Surrogate-model predictions for materials that may not exist

Calculations on rhombohedral Hf₄BSb₃ [R3̄m, No. 166] with ML-r2SCAN meta-GGA yield a shear modulus of 62 GPa. Calculations on Zn2Cd2Te3S [C2] with ML-r²SCAN+rVV10 yield a shear modulus of 19.6 GPa. With ML-r2SCAN meta-GGA, we obtain for Mn3Al4 [C2/m] a shear modulus of 65 GPa. With ML-r2SCAN meta-GGA, we obtain for tetragonal Ti₂Ni₂Cu₂GaAl [P4̄m2, No. 115] a shear modulus of 67 GPa.